Neural-network predictions for possibly hypothetical materials (not calculations)

ML-r²SCAN+U predicts that triclinic K₂Co(H₂As₂O₇)₂·2H₂O (P-1) (remark: without LO-TO splitting) has a maximum zone-center phonon frequency (no LO-TO splitting) of 3506 cm^-1. ML-r²SCAN predicts that Nb6Ir5 (Ibam) has a modulus of elasticity in shear of 104 GPa. ML-r²SCAN with HSE06 band edges predicts that ScPd3 on β-Ga2O3(001) (remark: this method failed a lab check) has an electron injection barrier of 0.11 eV. ML-r²SCAN gives rhombohedral Y₃Pd₇Ag₂ (R-3m) an E_f of -0.65 eV atom⁻¹. ML-r²SCAN gives CaTiMg2Ni (P4/mmm) an E_f of -0.01 eV atom⁻¹. ML-r²SCAN predicts that orthorhombic La₄Ru₃Ir (Pmm2) has an electron-phonon resistivity at 300 K of 67 uOhm cm. ML-r²SCAN gives monoclinic Tm₆Hf₂Be₃PtO₁₈ (Cc) a high-frequency dielectric constant of 4.32. ML-r²SCAN gives monoclinic KMo(PO₄)₂ (C2/m) (remark: without LO-TO splitting) a maximum zone-center phonon frequency (no LO-TO splitting) of 1227 cm^-1. ML-RPBE predicts that the (01-18) surface plane of rhombohedral HgAl₄ (R-3m) has a RPBE-calculated hydrogen adsorption energy ΔE_H* of 0.24 eV. ML-r²SCAN predicts that Mn in the Cu matrix (T = 850 K) has a grain-boundary segregation free energy ΔG_seg of -0.23 eV. ML-HSE06 on a learned potential's paths predicts that O vacancy (Vac_{O}) diffusion in orthorhombic Nd₂PtO₄ (Cmce) (ion charge: -2, path: the easiest) has an E_mig of 0.95 eV. ML-r²SCAN+rVV10 with HSE06 band edges gives a ZnTiO₃(0001)/MgSiN₂(100) stack a ΔEv (ZnTiO₃ relative to MgSiN₂) of -1.77 eV. ML-r²SCAN gives trigonal SrCd(CO₃)₂ (P-3m1) an average electron effective mass of 0.71 m_e. ML-r²SCAN+U gives the (110) surface plane of orthorhombic Na₂InCrF₈ (Cmmm) a surface formation energy of 0.45 J/m^2. ML-r²SCAN predicts that the (110) surface plane of cubic Zr₃Zn₃N (Fd-3m) has a surface formation energy of 1.93 J/m^2. ML-r²SCAN+rVV10 with HSE06 band edges gives monolayer SnSe2 on Bi(01-12) (remark: this method failed a lab check) an electron injection barrier of 0.12 eV.